Surrogate-model predictions

According to ML-estimated HSE06, P at a site normally held by Hf with Re at a site normally held by Hf as its nearest neighbour in monoclinic HfO2 (P21/c) has a binding energy (positive if they attract) (P_Hf(+1) + Re_Hf(+1) → P_Hf–Re_Hf(+2)) of 0.2 eV.